At the ML-r2SCAN meta-GGA level, amorphous Al46Sn37Zn17 oxide (remark: a learned potential made the glass) shows a static dielectric constant of 11.9.
According to ML-r²SCAN+rVV10 with HSE06 band edges, monolayer arsenene contacted by VN(100) (remark: this method failed a lab check) has an electron barrier of 0.35 eV.
At the ML-r2SCAN meta-GGA level, monoclinic lithium thallium platinum oxide Li2Tl2PtO6 (No. 12) shows a hole mass of 2.20 m_e.
According to ML-PBE0, rhombohedral calcium thorium bromide CaThBr6 (No. 148) (remark: without LO-TO splitting) has a highest zone-center phonon frequency of 220 cm⁻¹.
According to ML-r2SCAN meta-GGA, hexagonal GaCa4C2As (No. 187) has a plasma frequency of 2.78 eV.
According to ML-r²SCAN+U, monoclinic sodium technetium cobalt fluoride Na2TcCoF8 (No. 10) has a formation energy of -2.65 eV per atom.
According to ML-HSE06 hybrid DFT, MgZnSc3RuS8 (R3m) has a predicted band gap of 1.20 eV.
At the ML-r2SCAN meta-GGA level, monoclinic Na5AlO4 (pentasodium aluminate) (No. 11) shows a mean lattice thermal conductivity with one isotope of each element at 300 K by the Boltzmann equation in r2SCAN of 2.78 W/(m K).
According to ML-r2SCAN meta-GGA, orthorhombic calcium platinum germanide Ca2Pt2Ge (No. 42) has a shear modulus of 33.9 GPa.
According to ML-r2SCAN meta-GGA, a (1-10) slab of triclinic gadolinium copper oxide Gd3CuO6 (No. 2) (from the bulk band edges) has an ionization potential of 6.01 eV.
According to ML-r2SCAN meta-GGA, a (010) slab of triclinic ZnTiO3 (zinc metatitanate) (No. 1) (from the bulk band edges) has an ionization potential of 7.11 eV.
At the ML-r2SCAN meta-GGA level, a neutral N vacancy defect (Vac_N) in orthorhombic Sc3GeN (No. 63) (N-rich) shows a formation energy of 4.83 eV.
According to ML-r²SCANh, tetragonal ordered ZnGe0.5Si0.5Sb2 (No. 82) (remark: without LO-TO splitting) has a highest zone-center phonon frequency of 342 cm⁻¹.
At the ML-r2SCAN meta-GGA level, monoclinic Ca3Te4Ga2 (No. 12) shows a bulk modulus of 33.3 GPa.
According to ML-r2SCAN meta-GGA, cubic Cs2Ba2C3O9 (No. 199) has an electronic permittivity of 2.65.
According to ML-r2SCAN meta-GGA, amorphous Si86Y14 oxide (remark: a learned potential made the glass) has a predicted gap with tail states of 4.92 eV.